ML-r2SCAN predicts that Ni3Si (nickel silicide) [Pm-3m] has a direction-averaged coefficient of linear thermal expansion (CLTE) at room temperature of 11.1 ppm/K. ML-r2SCAN with HSE06's shift predicts that Te-Ti-Ge-La-O glass (cation ratio Te:Ti:Ge:La = 64:28:5:3) (remark: a learned potential made the glass; this method failed a lab check) has an estimated Tauc optical gap of 3.61 eV. ML-r2SCAN+rVV10 with HSE06 band edges gives the Fm-3m SnTe(100)/I4/mmm Sr2TiO4(110) heterojunction a VBO (SnTe relative to Sr2TiO4) of 3.23 eV. ML-r2SCAN with HSE06 band edges gives a native O interstitial (O(i)) in BaLa2O4 (barium lanthanum oxide) [Pnma] (remark: further charges may be stable) a (0/-1) CTL above the VBM of 1.91 eV. ML-r2SCAN predicts that a film of Hf3Ta on a-Al2O3 (remark: a learned potential made the glass) has an unrelaxed interfacial separation energy per unit area of 3.98 J/m^2. ML-r2SCAN and HSE06 gives CeZr2N4 (cerium zirconium nitride) [C2/m] an εs of 51.1. ML-r2SCAN+rVV10 predicts that Gd3SnI3 (gadolinium tin iodide) [I4_132] has an incompressibility of 32.9 GPa. an ML model of the study of adsorption in HSE06 (starting from r2SCAN's structures) gives a (100) slab of Y-Sc-Mg compound YScMg14 [Amm2] a H adsorption energy (HSE06) of -0.61 eV. ML-RPBE predicts that the (1-11) surface of CuH17C11N11 [P1] has a S adsorption energy (RPBE) of 0.63 eV. ML-HSE06 gives the (010) surface of YBiMgSiO6 [Pc] (from the bulk band edges) an ionisation energy of 6.82 eV. ML-r2SCAN predicts that a (100) slab of KVOBr4 [C2] has an ionisation energy of 7.17 eV. ML-r2SCAN gives the Y-Al-Zn-Bi compound Y11Al2Zn2Bi3 [P1] a free-carrier plasma frequency of 1.30 eV. ML-r2SCAN with hybrid band edges gives a-La0.6Mg0.4O1.3/MoS2 monolayer (remark: a learned potential made the glass; this method failed a lab check) a conduction-band offset ΔEc (La0.6Mg0.4O1.3 minus MoS2) of 3.60 eV. ML-r2SCAN+rVV10 gives Sr8Au2N (strontium gold nitride) [C2/m] an incompressibility of 19.5 GPa. ML-r2SCAN predicts that Lu2UO6 [P212121] has an electron effective mass m* of 35 m_0. ML-r2SCAN gives a (100) slab of Zn4Ge10O23F2 [P2_12_12] an ionisation energy of 7.36 eV. an ML model of the study of a defect (r2SCAN, against HSE06's band edges, with one trapped carrier's self-interaction removed) predicts that a Mg-for-Nb substitution (MgNb) in ordered LiTa0.125Nb0.875O3 [R3] (remark: further charges may be stable) has a ΔEf of the defect at midgap under optimal growth conditions for its formation of 1.67 eV. ML-r2SCAN+rVV10 gives P4/mmm CoPt(101)/Pnnm CrB4(001) (remark: this method failed a lab check) an interface separation energy of 4.40 J/m^2. ML-DD-RSH-CAM predicts that Sn on In's site in CuInGeSe4 [I-4] (remark: further charges may be stable) has a (+1/0) CTL above the VBM of 1.74 eV. ML-r2SCAN+rVV10 with HSE06 band edges gives a Na-for-Cd substitution (NaCd) in Ag2CdSiTeSe3 [Cm] (in the growth that favours it most) (remark: further charges may be stable) a defect formation energy E^f for a mid-gap Fermi level of 0.21 eV. ML-r2SCAN predicts that a stack with a mixed oxide of uranium (75%) and lanthanum (25%) between amorphous SiO2 and amorphous HfO2 (remark: a learned potential made the glass; this method failed a lab check; the HfO2 is largely crystalline) has a threshold voltage shift ΔVth of -0.266 V. ML-r2SCAN+rVV10 gives K2Na4Pd2PtBr18 [C2/m] (at 300 K) a monoisotopic lattice thermal conductivity of 0.38 W m-1 K-1. ML-r2SCAN gives a film of crystalline MoTiC2 on a-ZrO2 (remark: a learned potential made the glass; this method failed a lab check) an effective work function (EWF) of 4.19 eV. ML-r2SCAN with HSE06's shift predicts that Se-S-Te-Ge glass (34 at.% S, 10 at.% Te and 8 at.% Ge, balance Se) (remark: a learned potential made the glass; this method failed a lab check) has an estimated Tauc optical gap of 1.46 eV.